formula & space group & theory & electron DOS mass m$_{de}$ [m_e] \\
\hline
Ni$_5$As$_6$TeO$_{24}$ & No. 146 & ML-r2SCAN+U & 3.1 \\